Surrogate-model predictions

[ML-r²SCAN+rVV10] NbN (10-11) (P-6m2) deposited on SrGa4 (101) (I4/mmm): work per unit area to separate the interface into two free surfaces = 2.7 J/m²
[ML-r²SCAN+rVV10] Pb(111) on TiAl-ended Ti3AlC(001) (antiperovskite structure) (remark: this method has passed no lab check, and failed one on pairs that react): reversible work per unit area to separate the interface into two free surfaces = 1.7 J/m²
[ML-r²SCAN+rVV10] Pnma GdScO3(100) on R3m MoS2(0001): work per unit area to separate the interface into two free surfaces = 0.5 J/m²
[ML-r²SCAN+rVV10] Fm-3m Rh(111) on I4/mcm V5Si3(100): work per unit area to separate the interface into two free surfaces = 5.6 J/m²